Machine-learning estimates, not calculations

Compound & Case & Theory & Remark & Result \\
\hline
monoclinic HfO2 & complex of the Te_O substitutional defect and a single H interstitial at nearest-neighbour separation & ML-HSE06 & - & binding energy (positive if they attract) (Te_O(+6) + H_i(+1) → Te_O–H_i(+7)) -0.95 eV \\
monoclinic ZrO2 & 1NN complex of W on the Zr sublattice with substitutional C on the O site & ML-predicted HSE06 & shallow levels aren't counted & thermodynamic charge transition level (-1/-2) from the valence band 4.67 eV \\